Predictions of a model fitted to DFT for possibly hypothetical materials:

crystal & method & remark & electron barrier [eV] \\
\hline
CaAu5 on top of GaAs(001) & ML-r2SCAN with HSE06 band edges & this method failed a lab check & 0.49 \\
Hf5Sn3 on top of 4H-SiC(0001) & ML-r2SCAN with HSE06 band edges & this method failed a lab check & 0.97 \\